C in hcp Co at 900 K; ML-r2SCAN; free energy change per solute atom on segregation from the bulk to grain boundaries: -0.54 eV
Se impurity in HCP Co at T = 750 K; ML-r2SCAN; free energy change per solute atom on segregation from the bulk to grain boundaries: -0.70 eV